formula  symmetry  system  functional  remark  result
O₅BiSe  P4/mmm, No. 123  -  ML-r²SCAN  -  intrinsic resistivity at 300 K 38 μΩ cm
amorphous zinc tantalum oxide (Ta/(Zn+Ta) = 0.11)  -  -  ML-r²SCAN+rVV10  a learned potential made the glass  elastic modulus (E) 90 GPa
K₂PdAs₂S₅  Cmcm, No. 63  Pdᵢ, growth conditions giving the lowest defect formation energy  ML-r²SCAN+rVV10 with HSE06 band edges  further charges may be stable  formation energy with the Fermi level at midgap 1.1 eV
Sc₃Bi₂  Pnma, No. 62  (100)-oriented surface  ML-r²SCAN  -  work function 3.4 eV
a-Ge–Si–Te–Se (31 at.% Ge, 18 at.% Si, 29 at.% Te and 22 at.% Se)  -  -  ML-r²SCAN+D3  a learned potential made the glass  energy of formation 0.0 eV per atom
P6/mmm YSi2(10-10) on I4/mcm Hf2Si(211)  -  -  ML-r²SCAN+rVV10  this method failed a lab check  interfacial work of separation 3.1 J m-2
a-Si-B-O-N (cation ratio Si:B = 67:33, N/(N+O) = 0.62)  -  -  ML-r²SCAN+rVV10  a learned potential made the glass  elastic modulus (E) 156 GPa
Ti₃N  P4₂/mnm, No. 136  (212)-oriented surface  ML-r²SCAN  -  surface energy 2.5 J m-2
La on top of AlGaAs₂ (110)  -  -  ML-r²SCAN  -  interface energy -3.2 J m-2
YRu₂GeC  Cmcm, No. 63  (110)-oriented surface  ML-r²SCAN+rVV10  -  work function 3.3 eV
Li₄Mn₃SnBr₁₂  R-3c, No. 167  (11-20)-oriented surface  ML-r²SCAN  -  VBM depth below vacuum 6.2 eV
a-Mg–Te–Se–S (36 at.% Mg, 17 at.% Te, 34 at.% Se and 13 at.% S)  -  -  ML-r²SCAN  a learned potential made the glass  zero-frequency dielectric constant 14
Ti–Ni metallic glass (53 at.% Ti and 47 at.% Ni)  -  -  ML-r²SCAN  a learned potential made the glass  density ρ 6.4 g/cm3
GeSeS  C2/m, No. 12  (001)-oriented surface, from the bulk band edges  ML-r²SCAN+rVV10  -  VBM depth below vacuum 6.0 eV
ZnAlBiTe  Pmn2₁, No. 31  -  ML-r²SCAN+rVV10  -  estimated bandgap energy 0.8 eV
Mg2AlCr3S8  R-3m  -  ML-r²SCAN and HSE06  -  ε(0) 10